# Properties predicted by machine learning for real and hypothetical materials (not simulated directly)

| compound | functional | unrelaxed separation energy per unit area [J m-2] |
|---|---|---|
| Ag (111)/monolayer GeSe junction | ML-r²SCAN+rVV10 | 0.9 |
| V (110)/monolayer WSe2 junction | ML-r²SCAN+rVV10 | 1.5 |
| Au (100)/monolayer SnS2 junction | ML-r²SCAN+rVV10 | 0.8 |
| Pb (100)/monolayer TiS3 junction | ML-r²SCAN+rVV10 | 0.4 |